Predictions of a model fitted to DFT for known or invented materials (not first-principles results).

* rubidium cadmium rhodium chloride RbCdRhCl₆ (space group P312, no. 149): ML-r²SCAN+rVV10 c-axis hole mass m_h,c 14.9 m0
* scheelite-type sodium lanthanum double tungstate (space group I-4, no. 82): ML-r²SCAN c-axis hole mass m_h,c 10.4 m0
* SrPbSiS₄ (space group P2₁/m, no. 11): ML-r²SCAN+rVV10 c-axis hole mass m_h,c 1.70 m0
* cadmium gallium sulfide Cd₂Ga₆S₁₁ (space group C2, no. 5): ML-r²SCAN c-axis hole mass m_h,c 2.20 m0
* cesium zinc bromide Cs₃ZnBr₅ (space group I4/mcm, no. 140): ML-r²SCAN+rVV10 c-axis hole mass m_h,c 4.8 m0
* Cs16Na7LiSc8I6Cl42 (space group P-1): ML-r²SCAN+rVV10 c-axis hole mass m_h,c 7.4 m0
* NaInGeSe₄ (space group I-4, no. 82): ML-r²SCAN+rVV10 c-axis hole mass m_h,c 1.11 m0
* BaSrLi2Cr2F12 (space group Pcca): ML-r²SCAN c-axis hole mass m_h,c 39 m0
* C₄H₁₀SeCd (space group P2₁/c, no. 14): ML-r²SCAN+rVV10 c-axis hole mass m_h,c 2.50 m0
* Ti2RhIrBi2 (space group C2/m): ML-r²SCAN c-axis hole mass m_h,c 1.01 m0
* radium gadolinium niobium oxide Ra₂GdNbO₆ (space group I4/m, no. 87): ML-r²SCAN c-axis hole mass m_h,c 1.94 m0
* K2NaInBi2 (space group Ibam): ML-r²SCAN+rVV10 c-axis hole mass m_h,c 0.60 m0
* Sc2Cr3S12 (space group P321): ML-r²SCAN c-axis hole mass m_h,c 3.2 m0
* MgTa3Mn9Te6S7 (space group Cmm2): ML-r²SCAN+rVV10 c-axis hole mass m_h,c 3.9 m0
* antimony(III) fluoride (SbF₃) (space group P2₁2₁2₁, no. 19): ML-r²SCAN c-axis hole mass m_h,c 3.2 m0
* Sr2LaCu2AlO7 (space group Ima2): ML-r²SCAN c-axis hole mass m_h,c 0.50 m0
* Mg3Cr2F12 (space group P31m): ML-r²SCAN c-axis hole mass m_h,c 27.7 m0
* scandium indium fluoride ScIn₃F₆ (space group Fmmm, no. 69): ML-r²SCAN c-axis hole mass m_h,c 1.99 m0
* Ca₅Ge₂N₆ (space group C2/m, no. 12): ML-r²SCAN c-axis hole mass m_h,c 1.40 m0
* KNd(CO₃)₂ (space group Pmn2₁, no. 31): ML-r²SCAN c-axis hole mass m_h,c 7.3 m0
* Y₃LuC₆N₁₂ (space group Cm, no. 8): ML-r²SCAN c-axis hole mass m_h,c 0.91 m0
* Cs3K2InBr6 (space group C2/m): ML-r²SCAN+rVV10 c-axis hole mass m_h,c 4.4 m0
* SbMoO₂F₆ (space group R-3, no. 148): ML-r²SCAN+U c-axis hole mass m_h,c 11.9 m0
* rubidium arsenide RbAs (space group P2₁2₁2₁, no. 19): ML-r²SCAN+rVV10 c-axis hole mass m_h,c 3.1 m0
* NaLi3TiO4 (space group I41/a): ML-r²SCAN c-axis hole mass m_h,c 7.3 m0
* KTaAl2Cd2O8 (space group P-1): ML-r²SCAN c-axis hole mass m_h,c 5.9 m0
* ordered Ba₀.₅Sr₀.₅Ni₂As₂O₈ (space group I-4c2, no. 120): ML-r²SCAN+U c-axis hole mass m_h,c 12.5 m0
* cobalt uranium fluoride Co₂UF₈ (space group I-42m, no. 121): ML-r²SCAN+U c-axis hole mass m_h,c 31 m0
* Sc₄TiSi₂O₉F₆ (space group Cmcm, no. 63): ML-r²SCAN c-axis hole mass m_h,c 3.5 m0
* K₂Ge₂Se₅N₂ (space group Pnna, no. 52): ML-r²SCAN+rVV10 c-axis hole mass m_h,c 2.85 m0
* C₅H₇P₃ (space group P2₁2₁2₁, no. 19): ML-r²SCAN+rVV10 c-axis hole mass m_h,c 6.4 m0
* calcium silver niobium oxide CaAgNbO₄ (space group P4₁, no. 76): ML-r²SCAN c-axis hole mass m_h,c 7.3 m0